Task: estimate the ML-r2SCAN+rVV10 result for a (111)-oriented surface of barium calcium gold arsenide BaCaAuAs (#216) (from the bulk band edges).
Answer: conduction band minimum below the vacuum level 2.34 eV

Q: What does ML-r2SCAN+rVV10 give for a (10-10)-oriented surface of zinc selenide ZnSe (#186) (from the bulk band edges)?
A: The conduction band minimum below the vacuum level is 4.15 eV.

Task: estimate the ML-HSE06 hybrid DFT result for a (010)-oriented surface of strontium tungsten oxide Sr3WO6 (#14) (from the bulk band edges).
Answer: conduction band minimum below the vacuum level 2.31 eV

Task: estimate the ML-r2SCAN+rVV10 result for the (110) surface of Ag2Al2TeS3 (C2) (from the bulk band edges).
Answer: conduction band minimum below the vacuum level 3.92 eV

Task: estimate the ML-r2SCAN meta-GGA result for the (001) surface of Ta2S5 (C2) (from the bulk band edges).
Answer: conduction band minimum below the vacuum level 5.46 eV

Q: What does ML-r2SCAN+rVV10 give for the (010) surface of C5H5RuSc5O3 (P-1) (from the bulk band edges)?
A: The conduction band minimum below the vacuum level is 2.54 eV.

Q: What does ML-HSE06 hybrid DFT give for the (010) surface of Rb2NiP4O12 (Cc) (from the bulk band edges)?
A: The conduction band minimum below the vacuum level is 2.13 eV.

Q: What does ML-HSE06 hybrid DFT give for the (010) surface of Sc2O3 (Pbca) (from the bulk band edges)?
A: The conduction band minimum below the vacuum level is 1.08 eV.

Q: What does ML-HSE06 hybrid DFT give for a (33-1)-oriented surface of CdZnSSe (#9) (from the bulk band edges)?
A: The conduction band minimum below the vacuum level is 4.27 eV.

Task: estimate the ML-HSE06 hybrid DFT result for a (112)-oriented surface of sodium hafnium oxide NaHf3O8 (#12) (from the bulk band edges).
Answer: conduction band minimum below the vacuum level 3.58 eV

Task: estimate the ML-HSE06 hybrid DFT result for a (110)-oriented surface of BiCrO4F (#12) (from the bulk band edges).
Answer: conduction band minimum below the vacuum level 5.62 eV

Task: estimate the ML-r2SCAN meta-GGA result for a (10-11)-oriented surface of Ba3(AsO4)2 (#166) (from the bulk band edges).
Answer: conduction band minimum below the vacuum level -0.22 eV